Calculated results with some random noise added

At the approximate r2SCAN level, mobile interstitial Au in charge state +1 in α-quartz SiO2 shows an energy barrier for diffusion (excluding formation) (along [0 0 1]) of 0.37 eV.